# ML estimates for possibly hypothetical materials (not simulated directly)

With ML-r2SCAN meta-GGA, we obtain for the neutral Nb vacancy (VNb) in Nb₅Cr₅IrAu₄S₄ (Pmmm) (μ_Nb at the Nb-rich limit) a ΔM_tot of 0.58 μ_B.
With ML-r2SCAN meta-GGA, we obtain for the neutral Mg vacancy (VMg) in Mg₂FeB₆ (Pbam) (μ_Mg at the Mg-rich limit) a ΔM_tot of -0.01 μ_B.
With ML-r2SCAN meta-GGA, we obtain for the neutral Ti vacancy (VTi) in titanium(IV) oxide (Fd3̄m) (μ_Ti at the Ti-rich limit) a ΔM_tot of 1.22 μ_B.
Calculations on the neutral Te vacancy (VTe) in BeCd₃Te₄ (P4̄m2) (μ_Te at the Te-rich limit) with ML-r2SCAN+rVV10 yield a ΔM_tot of 0.00 μ_B.
With ML-r2SCAN meta-GGA, we obtain for the neutral Se vacancy (VSe) in BeZn₃Se₄ (P4̄3m) (μ_Se at the Se-rich limit) a ΔM_tot of 0.00 μ_B.
With ML-r2SCAN meta-GGA, we obtain for a neutral Co vacancy in CoTe (Pnma) (Co-rich) a ΔM_tot of 1.32 μ_B.
With ML-r2SCAN meta-GGA, we obtain for the neutral Ni vacancy (VNi) in CrNi₄ (I4/m) (μ_Ni at the Ni-rich limit) a ΔM_tot of 0.36 μ_B.
With ML-r2SCAN meta-GGA, we obtain for the neutral F vacancy (VF) in Zn₃Co₅Ag₂As₅F₅ (P4/nmm) (μ_F at the F-rich limit) a ΔM_tot of 0.02 μ_B.
Calculations on a neutral Sc vacancy in Sr3Sc(RuO3)3 (R-3) (Sc-rich) with ML-r2SCAN meta-GGA yield a ΔM_tot of 2.17 μ_B.
With ML-r2SCAN meta-GGA, we obtain for the neutral Zn vacancy (VZn) in CaZn₃(BO₃)₂F₂ (P3̄) (μ_Zn at the Zn-rich limit) a ΔM_tot of 1.97 μ_B.
Calculations on the neutral Ag vacancy (VAg) in Ni₂₁AgPt₇Au₃ (Fm3̄m) (μ_Ag at the Ag-rich limit) with ML-r2SCAN meta-GGA yield a ΔM_tot of 0.42 μ_B.
With ML-r2SCAN meta-GGA, we obtain for the neutral Li vacancy (VLi) in LiPdSb (P6₃/mmc) (μ_Li at the Li-rich limit) a ΔM_tot of 0.01 μ_B.
With ML-r2SCAN meta-GGA, we obtain for the neutral Nd vacancy (VNd) in NdMn₂O₄ (C2/c) (μ_Nd at the Nd-rich limit) (remark: 4f moments left out) a ΔM_tot of 1.19 μ_B.
With ML-r2SCAN meta-GGA, we obtain for a neutral C vacancy in CRh3 (P63/mmc) (C-rich) a ΔM_tot of -0.01 μ_B.
Calculations on the neutral Bi vacancy (VBi) in Sr₆CuBi₂ (P6̄2m) (μ_Bi at the Bi-rich limit) with ML-r2SCAN meta-GGA yield a ΔM_tot of 0.11 μ_B.
Calculations on the neutral Ba vacancy (Vac(Ba)) in BaVO₃ (P2₁/m) (μ_Ba at the Ba-rich limit) with ML-r2SCAN+U yield a ΔM_tot of -2.32 μ_B.
With ML-r2SCAN+rVV10, we obtain for the neutral Se vacancy (VSe) in Bi₂Se₂S (R3̄m) (μ_Se at the Se-rich limit) a ΔM_tot of 0.00 μ_B.
Calculations on a neutral Si vacancy in MgMn4Si8 (I4/mmm) (Si-rich) with ML-r2SCAN meta-GGA yield a ΔM_tot of 0.64 μ_B.
Calculations on a neutral Ni vacancy in Ni3Ge2 (Cmcm) (Ni-rich) with ML-r2SCAN meta-GGA yield a ΔM_tot of -0.01 μ_B.
With ML-r2SCAN+rVV10, we obtain for the neutral O vacancy (VO) in MnW₃(PO₄)₆ (R3) (μ_O at the O-rich limit) a ΔM_tot of 0.04 μ_B.
Calculations on the neutral Ni vacancy (VNi) in Ni₃Sn₄ (R3̄m) (μ_Ni at the Ni-rich limit) with ML-r2SCAN meta-GGA yield a ΔM_tot of 0.00 μ_B.
With ML-r2SCAN meta-GGA, we obtain for the neutral In vacancy (VIn) in In₄GaPd (Pca2₁) (μ_In at the In-rich limit) a ΔM_tot of 0.01 μ_B.
Calculations on the neutral La vacancy (VLa) in La₃Ti₄Co₆Bi₇As₃N₂ (R3m) (μ_La at the La-rich limit) with ML-r2SCAN meta-GGA yield a ΔM_tot of -0.01 μ_B.
Calculations on the neutral Y vacancy (VY) in Y₂Mg₃Si₅ (Ibam) (μ_Y at the Y-rich limit) with ML-r2SCAN meta-GGA yield a ΔM_tot of 0.00 μ_B.